Predictions of a model fitted to DFT for materials that may not exist (not simulated directly):

With ML-r2SCAN, we obtain for a-Si–Ti–O–N (24.5 at.% Si, 9.5 at.% Ti, 62 at.% O and 4 at.% N) (remark: a learned potential made the glass) an estimated energy gap including band tails of 2.74 eV. Calculations on amorphous La60As40 oxynitride with 12% N with ML-HSE06 (remark: a learned potential made the glass) yield an estimated energy gap including band tails of 4.25 eV. Calculations on a-GeSbSeS (atomic ratio Ge:Sb:Se:S = 31:15:38:16) with ML-r²SCAN+D3 (remark: a learned potential made the glass) yield an estimated bandgap without tail states of 1.53 eV. Calculations on a-Si–Mg–Al–La–O (23.8 at.% Si, 7 at.% Mg, 4 at.% Al, 1.8 at.% La and 63.4 at.% O) with ML-HSE06 (remark: a learned potential made the glass) yield an estimated energy gap including band tails of 5.61 eV. With ML-HSE06, we obtain for a-Si–Al–La–O (22.1 at.% Si, 10.3 at.% Al, 3.2 at.% La and 64.4 at.% O) (remark: a learned potential made the glass) an estimated energy gap including band tails of 5.68 eV. Calculations on amorphous La44Sc37Si19 oxynitride with 30% N with ML-HSE06 (remark: a learned potential made the glass) yield an estimated energy gap including band tails of 3.71 eV. Calculations on a-GeSiAsSb (atomic ratio Ge:Si:As:Sb = 26:32:31:11) with ML-r²SCAN+D3 (remark: a learned potential made the glass) yield an estimated bandgap without tail states of 1.38 eV. With ML-r2SCAN, we obtain for a-Si–Ta–O (32.95 at.% Si, 0.33 at.% Ta and 66.72 at.% O) (remark: a learned potential made the glass) an estimated energy gap including band tails of 5.22 eV. Calculations on amorphous As15Ge13Si11Se61 with ML-r²SCAN+D3 (remark: a learned potential made the glass) yield an estimated bandgap without tail states of 1.84 eV. Calculations on a-Al–Si–La–Mg–O (16.8 at.% Al, 9.4 at.% Si, 7.8 at.% La, 5.1 at.% Mg and 60.9 at.% O) with ML-r2SCAN (remark: a learned potential made the glass) yield an estimated energy gap including band tails of 4.26 eV. With ML-r²SCAN+D3, we obtain for a-GaAsSe (atomic ratio Ga:As:Se = 32:60:8) (remark: a learned potential made the glass) an estimated bandgap without tail states of 1.62 eV. With ML-r²SCAN+D3, we obtain for a-GeSiAsSe (atomic ratio Ge:Si:As:Se = 38:7:9:46) (remark: a learned potential made the glass) an estimated bandgap without tail states of 1.48 eV.